Al₁₆Cu₃Pt₄Rh [P4/mmm] by ML-r²SCAN -> A^U 0.267